Output of a DFT surrogate for real and hypothetical materials (not calculations).

Calculations on Al0.7Ga0.3O1.5/gallium antimonide with ML-r2SCAN with hybrid band edges (remark: a learned potential made the glass; this method failed a lab check) yield an electron tunneling barrier of 1.4 eV.
With ML-r2SCAN with hybrid band edges, we obtain for Si2Y2O7/molybdenum disulfide monolayer (remark: a learned potential made the glass; this method failed a lab check) an electron tunneling barrier of 3.0 eV.
With ML-r2SCAN with hybrid band edges, we obtain for TbAlTe3/gallium nitride (remark: a learned potential made the glass; this method failed a lab check; 4f levels left out) an electron tunneling barrier of 1.2 eV.
Calculations on Ga0.8Tm0.2O1.29N0.14/gallium nitride with ML-r2SCAN with hybrid band edges (remark: a learned potential made the glass; this method failed a lab check; 4f levels left out) yield an electron tunneling barrier of 0.6 eV.
Calculations on Sr0.9Sc0.1O1.05/4H-SiC with ML-r2SCAN with hybrid band edges (remark: a learned potential made the glass; this method failed a lab check) yield an electron tunneling barrier of -0.6 eV.
Calculations on P0.6Hf0.4O2.3/tungsten diselenide monolayer with ML-r2SCAN with hybrid band edges (remark: a learned potential made the glass; this method failed a lab check) yield an electron tunneling barrier of 1.9 eV.
With ML-r2SCAN with hybrid band edges, we obtain for Sc0.6La0.4O1.5/gallium nitride (remark: a learned potential made the glass; this method failed a lab check) an electron tunneling barrier of 1.7 eV.
With ML-r2SCAN with hybrid band edges, we obtain for amorphous Al0.6Ba0.4O1.46Mg0.16 on 4H-SiC (remark: a learned potential made the glass; this method failed a lab check) an electron tunneling barrier of 0.7 eV.